* Cd<sub>3</sub>BeTe<sub>4</sub> (P6<sub>3</sub>mc), (11-20) facet: ML-r2SCAN+rVV10 surface energy σ 0.35 J/m^2
* La6Sc9V3Ga12Mo5 (P21/c), (001) surface: ML-DFT (r2SCAN) surface energy σ 1.27 J/m^2
* Nb<sub>5</sub>Ge<sub>2</sub>Bi (I4/mcm), (001) facet: ML-DFT-PBEsol surface energy σ 1.66 J/m^2
* Sr<sub>4</sub>Sn<sub>15</sub>Ge<sub>5</sub>P<sub>16</sub> (R3m), (11-23) facet: ML-DFT (r2SCAN) surface energy σ 0.66 J/m^2
* In3Pd15Au2 (P63/mmc), (10-11) surface: ML-DFT (r2SCAN) surface energy σ 1.49 J/m^2
* BiYTe<sub>3</sub> (R3m), (11-20) facet: ML-r2SCAN+D4 surface energy σ 0.63 J/m^2
* CuCd2IrS4 (Cm), (11-1) surface: ML-DFT (r2SCAN) surface energy σ 0.48 J/m^2
* Y5NbN3 (Cmcm), (023) surface: ML-DFT (r2SCAN) surface energy σ 1.31 J/m^2